# Surrogate-model predictions for real and hypothetical materials

Sc3SSe2 in C2/m
functional: ML-DFT (r2SCAN)
absorptive part of the interband relative permittivity at 0.5 eV: 59

Y<sub>4</sub>Ta<sub>5</sub>In<sub>4</sub>Ir in P4/mmm, tetragonal
functional: ML-DFT (r2SCAN)
absorptive part of the interband relative permittivity at 0.5 eV: 52

Pt<sub>4</sub>C in P4/nmm, tetragonal
functional: ML-DFT (r2SCAN)
absorptive part of the interband relative permittivity at 0.5 eV: 99

InMoPt<sub>2</sub>B in P4/mmm, tetragonal
functional: ML-DFT (r2SCAN)
absorptive part of the interband relative permittivity at 0.5 eV: 33

Y<sub>3</sub>Mg<sub>7</sub>Al<sub>3</sub>In<sub>5</sub>Rh in P4/mbm, tetragonal
functional: ML-DFT (r2SCAN)
absorptive part of the interband relative permittivity at 0.5 eV: 76

Pb4Rh7Ge6 in Im-3m
functional: ML-DFT (r2SCAN)
absorptive part of the interband relative permittivity at 0.5 eV: 40

Y<sub>3</sub>Bi<sub>4</sub>Pd<sub>5</sub>S<sub>5</sub> in P2<sub>1</sub>/m, monoclinic
functional: ML-r2SCAN+rVV10
absorptive part of the interband relative permittivity at 0.5 eV: 24

MgSc<sub>3</sub>Ce<sub>2</sub>N<sub>6</sub> in C2/m, monoclinic
functional: ML-DFT (r2SCAN)
absorptive part of the interband relative permittivity at 0.5 eV: 7

Sc3MnAl5 in Amm2
functional: ML-DFT (r2SCAN)
absorptive part of the interband relative permittivity at 0.5 eV: 57

Ba3Zn9Al2 in Immm
functional: ML-DFT (r2SCAN)
absorptive part of the interband relative permittivity at 0.5 eV: 78

Ag2HfPd3 in P4/mmm
functional: ML-DFT (r2SCAN)
absorptive part of the interband relative permittivity at 0.5 eV: 47

Sc<sub>6</sub>WMg<sub>5</sub> in Immm, orthorhombic
functional: ML-DFT (r2SCAN)
absorptive part of the interband relative permittivity at 0.5 eV: 70

Sr<sub>3</sub>Au<sub>4</sub>Ca<sub>4</sub> in Immm, orthorhombic
functional: ML-DFT (r2SCAN)
absorptive part of the interband relative permittivity at 0.5 eV: 71

Mg<sub>2</sub>ZnAl in Amm2, orthorhombic
functional: ML-DFT (r2SCAN)
absorptive part of the interband relative permittivity at 0.5 eV: 58

ZrGa<sub>2</sub> in Cmcm, orthorhombic
functional: ML-DFT (r2SCAN)
absorptive part of the interband relative permittivity at 0.5 eV: 39

Ba2MgAl2 in Immm
functional: ML-DFT (r2SCAN)
absorptive part of the interband relative permittivity at 0.5 eV: 29

YV<sub>2</sub>ZrO in P4/mmm, tetragonal
functional: ML-DFT (r2SCAN)
absorptive part of the interband relative permittivity at 0.5 eV: 32

ordered HgTe<sub>0.8</sub>S<sub>0.2</sub> in R3m, rhombohedral
functional: ML-r2SCAN+rVV10
absorptive part of the interband relative permittivity at 0.5 eV: 4.4

MgZr<sub>3</sub>N<sub>4</sub> in P2/c, monoclinic
functional: ML-DFT (r2SCAN)
absorptive part of the interband relative permittivity at 0.5 eV: 23

Sc<sub>4</sub>InN<sub>2</sub>S in P-6m2, hexagonal
functional: ML-DFT (r2SCAN)
absorptive part of the interband relative permittivity at 0.5 eV: 26

BaIrCuMn<sub>2</sub> in I-4m2, tetragonal
functional: ML-DFT (r2SCAN)
absorptive part of the interband relative permittivity at 0.5 eV: 37

ZrScCu in P4/mmm, tetragonal
functional: ML-DFT (r2SCAN)
absorptive part of the interband relative permittivity at 0.5 eV: 65

LaSc<sub>3</sub>NiBi<sub>3</sub>O<sub>9</sub> in I4/mmm, tetragonal
functional: ML-DFT (r2SCAN)
absorptive part of the interband relative permittivity at 0.5 eV: 5

BaIr<sub>2</sub>Zn<sub>5</sub> in Immm, orthorhombic
functional: ML-DFT (r2SCAN)
absorptive part of the interband relative permittivity at 0.5 eV: 45

CaRu2Ge2 in P4/nmm
functional: ML-DFT (r2SCAN)
absorptive part of the interband relative permittivity at 0.5 eV: 58

Hf<sub>3</sub>NbCu<sub>2</sub> in P4/mmm, tetragonal
functional: ML-DFT (r2SCAN)
absorptive part of the interband relative permittivity at 0.5 eV: 87

Sc<sub>2</sub>PtGa<sub>8</sub> in P4/mmm, tetragonal
functional: ML-DFT (r2SCAN)
absorptive part of the interband relative permittivity at 0.5 eV: 63

Ta<sub>2</sub>CuSi in Amm2, orthorhombic
functional: ML-DFT (r2SCAN)
absorptive part of the interband relative permittivity at 0.5 eV: 33

LaMgSi<sub>2</sub> in Pnma, orthorhombic
functional: ML-DFT (r2SCAN)
absorptive part of the interband relative permittivity at 0.5 eV: 41

Pd<sub>7</sub>Ru in Fm-3m, cubic
functional: ML-DFT (r2SCAN)
absorptive part of the interband relative permittivity at 0.5 eV: 163

AgAu4Zn7 in P-1
functional: ML-DFT (r2SCAN)
absorptive part of the interband relative permittivity at 0.5 eV: 100

ZrAgInSi in Pmmm
functional: ML-DFT (r2SCAN)
absorptive part of the interband relative permittivity at 0.5 eV: 26